Estimates for ideal, clean interfaces

Within estimated r2SCAN+rVV10, I4/mcm Nb5Ge3(101) on Pm-3m HoTl(110) is found to have a work of separation of 2.77 J/m². Within estimated r2SCAN+rVV10, a tetragonal PdHg (101)/cubic PbS (100) stack (remark: this method failed a lab check: work of separation) is found to have a work of separation of 0.93 J/m². an orthorhombic IrGe (001)/rhombohedral PdCoO₂ (0001) stack was studied in estimated r2SCAN+rVV10, where its work of separation equals 4.01 J/m². a L12 HfIr₃ (110)/D022 NbGa₃ (001) stack was studied in estimated r2SCAN+rVV10, where its work of separation equals 4.69 J/m². a tetragonal Sr₃Ti₂O₇ (001)/hexagonal WS₂ (0001) stack was studied in estimated r2SCAN+rVV10, where its work of separation equals 0.43 J/m². Within estimated r2SCAN+rVV10, a hexagonal Ti₃Se₄ (101̄0)/trigonal La₂O₂Se (0001) stack (remark: this method failed a lab check: work of separation) is found to have a work of separation of 1.2 J/m². Within estimated r2SCAN+rVV10, PdSi (011) (MnP structure) covered by In (101) (remark: this method has passed no lab check, and failed one on pairs that react) is found to have a work of separation of 1.64 J/m². a cubic V₃Sb (111)/tetragonal TaAs (001) stack was studied in estimated r2SCAN+rVV10, where its work of separation equals 4.76 J/m². Within estimated r2SCAN+rVV10, an orthorhombic Ru₅Si₃ (010)/anti-ThCr2Si2-type Gd₂BiO₂ (103) stack is found to have a work of separation of 2.13 J/m². C2/m TaSb2(001) on P-4m2 Si3Ge(210) [diamond structure (310)] was studied in estimated r2SCAN+rVV10 (remark: this method failed a lab check: work of separation), where its work of separation equals 2.65 J/m². Within estimated r2SCAN+rVV10, Fm-3m Rb2TeCl6(111) on R-3m GaGeTe(0001) is found to have a work of separation of 0.23 J/m². I-4 ZnAl2Se4(001) on Ia-3 Pr2O3(100) was studied in estimated r2SCAN+rVV10, where its work of separation equals 1.56 J/m². Within estimated r2SCAN+rVV10, an orthorhombic Pd₃B (110)/orthorhombic AuSn₄ (110) stack is found to have a work of separation of 2.47 J/m². a tetragonal Mo₅Si₃ (101)/tetragonal MgF₂ (101) stack was studied in estimated r2SCAN+rVV10 (remark: this method failed a lab check: work of separation), where its work of separation equals 0.99 J/m². Fm-3m YH2(111) on Pm-3n Nb3Ge(111) was studied in estimated r2SCAN+rVV10, where its work of separation equals 2.33 J/m². Pnma P2O5(100) on Ibam Ba2ZnAs2(010) was studied in estimated r2SCAN+rVV10, where its work of separation equals 0.43 J/m². a cubic V₃Ge (100)/orthorhombic Ba₂ZnAs₂ (010) stack was studied in estimated r2SCAN+rVV10 (remark: this method failed a lab check: work of separation), where its work of separation equals 1.67 J/m². Within estimated r2SCAN+rVV10, Fm-3m VN(100) on Pmc21 AlInN2(010) [wurtzite (10-10)] (remark: this method failed a lab check: work of separation) is found to have a work of separation of 1.73 J/m². Within estimated r2SCAN+rVV10, Fm-3m HfC(100) on P63/m Nb3Te4(10-10) is found to have a work of separation of 1.35 J/m². Within estimated r2SCAN+rVV10, P42/mnm MoO2(100) on P-3m1 HfS2(0001) (remark: this method failed a lab check: work of separation) is found to have a work of separation of 0.21 J/m². ScN (001) (rock salt structure) covered by Sc (0001) was studied in estimated r2SCAN+rVV10 (remark: this method failed its lab check), where its work of separation equals 1.96 J/m². a tetragonal Ti₅Si₄ (100)/hexagonal NbSe₂ (0001) stack was studied in estimated r2SCAN+rVV10, where its work of separation equals 1.92 J/m². a cubic Ca (110)/tetragonal BiOI (001) stack was studied in estimated r2SCAN+rVV10 (remark: this method failed a lab check: work of separation), where its work of separation equals 0.75 J/m². Pbam Ru5Si3(100) on Fm-3m Ni(100) was studied in estimated r2SCAN+rVV10, where its work of separation equals 4.47 J/m².